Neural-network predictions for materials that may not exist (not calculations).

formula; symmetry; case; functional; remark; result
Li2Mg2(CrO4)3; Pbcn, No. 60; vacancy on the lithium sublattice (V_Li), in the growth regime where the defect forms most readily; ML-r²SCAN with HSE06 band edges; further charges may be stable; E_form (EF at midgap) 1.33 eV
AgGaTeSe; Cc, No. 9; arsenic replacing gallium (As_Ga), in the growth regime where the defect forms most readily; ML-r²SCAN+rVV10 with HSE06 band edges; further charges may be stable; E_form (EF at midgap) 1.32 eV
Rb2Li3F5; Ibam; Rb vacancy, in the growth that favours it most; ML-r²SCAN with HSE06 band edges; further charges may be stable; E_form (EF at midgap) -1.34 eV
Sr3AlAs3; Cmce; Si on Al's site, in the growth that favours it most; ML-r²SCAN+rVV10 with HSE06 band edges; further charges may be stable; E_form (EF at midgap) 0.41 eV
ZnGa4As4S; R3m, No. 160; interstitial bromine (Br_i), in the growth regime where the defect forms most readily; ML-r²SCAN with HSE06 band edges; further charges may be stable; E_form (EF at midgap) 3.48 eV
PdSiS3; C2/m, No. 12; interstitial hydrogen (H_i); an ML model of the study of a defect (r²SCAN+rVV10, against HSE06's band edges); further charges may be stable; formation energy of the defect with the Fermi level at mid-gap, under growth conditions that favour it 1.19 eV
BiAlAg2Se4; Cmm2, No. 35; vacancy on the aluminum sublattice (V_Al), in the growth regime where the defect forms most readily; ML-r²SCAN with HSE06 band edges; further charges may be stable; E_form (EF at midgap) 0.68 eV
CaSiAsP; Cc, No. 9; niobium replacing silicon (Nb_Si), in the growth regime where the defect forms most readily; ML-r²SCAN with HSE06 band edges; further charges may be stable; E_form (EF at midgap) 2.36 eV
Ag2Ga2SeS3; C2, No. 5; magnesium replacing gallium (Mg_Ga), in the growth regime where the defect forms most readily; ML-r²SCAN with HSE06 band edges; further charges may be stable; E_form (EF at midgap) 0.42 eV
dicesium trisulfide; Cmc2_1, No. 36; vacancy on the cesium sublattice (V_Cs), in the growth regime where the defect forms most readily; ML-r²SCAN+rVV10 with HSE06 band edges; further charges may be stable; E_form (EF at midgap) 0.46 eV
K4Zn2SnSi; Amm2, No. 38; aluminum replacing zinc (Al_Zn), in the growth regime where the defect forms most readily; ML-r²SCAN with HSE06 band edges; further charges may be stable; E_form (EF at midgap) 0.54 eV
scandium fluoride; Pm-3m, No. 221; oxygen replacing fluorine (O_F), in the growth regime where the defect forms most readily; ML-r²SCAN with HSE06 band edges; further charges may be stable; E_form (EF at midgap) 1.80 eV
MgTi2O2(AsO4)2; P2_1/c, No. 14; titanium-on-magnesium antisite defect (Ti_Mg), in the growth regime where the defect forms most readily; ML-r²SCAN with HSE06 band edges; further charges may be stable; E_form (EF at midgap) -0.32 eV
Cd2(SO4)(OH)2; C2/c, No. 15; lithium replacing cadmium (Li_Cd), in the growth regime where the defect forms most readily; ML-r²SCAN with HSE06 band edges; further charges may be stable; E_form (EF at midgap) 1.13 eV
chalcopyrite BeGeAs2; -; interstitial arsenic (As_i), in the growth regime where the defect forms most readily; ML-r²SCAN with HSE06 band edges; further charges may be stable; E_form (EF at midgap) 3.92 eV
zinc oxide; P6_3mc, No. 186; palladium replacing zinc (Pd_Zn); an ML model of the study of a defect (r²SCAN, against HSE06's band edges, with one trapped carrier's self-interaction removed); further charges may be stable; formation energy of the defect with the Fermi level at mid-gap, under growth conditions that favour it 2.26 eV
InSiS3; C2/m; N on S's site, in the growth that favours it most; ML-r²SCAN+rVV10 with HSE06 band edges; further charges may be stable; E_form (EF at midgap) 1.91 eV
potassium bismuth sulfide; R-3m, No. 166; platinum replacing bismuth (Pt_Bi), in the growth regime where the defect forms most readily; ML-r²SCAN+rVV10 with HSE06 band edges; further charges may be stable; E_form (EF at midgap) 1.19 eV
Ra3Nb2O2(PO4)4; P-1, No. 2; carbon replacing oxygen (C_O), in the growth regime where the defect forms most readily; ML-r²SCAN with HSE06 band edges; further charges may be stable; E_form (EF at midgap) 3.17 eV
AgIn5S8; F-43m; Cr on In's site, in the growth that favours it most; ML-r²SCAN with HSE06 band edges; further charges may be stable; E_form (EF at midgap) 0.34 eV
beryllium aluminate; Fd-3m, No. 227; interstitial hydrogen (H_i); an ML model of the study of a defect (r²SCAN, against HSE06's band edges); further charges may be stable; formation energy of the defect with the Fermi level at mid-gap, under growth conditions that favour it 2.81 eV
Al2SnO4; Ama2, No. 40; fluorine replacing oxygen (F_O); an ML model of the study of a defect (r²SCAN, against HSE06's band edges, with one trapped carrier's self-interaction removed); further charges may be stable; formation energy of the defect with the Fermi level at mid-gap, under growth conditions that favour it 0.82 eV
MgBe2S3; Cc; Li on Mg's site, in the growth that favours it most; ML-r²SCAN with HSE06 band edges; further charges may be stable; E_form (EF at midgap) -0.22 eV
K4ZnAs2; R-3m, No. 166; arsenic-on-zinc antisite defect (As_Zn), in the growth regime where the defect forms most readily; ML-r²SCAN with HSE06 band edges; further charges may be stable; E_form (EF at midgap) 0.57 eV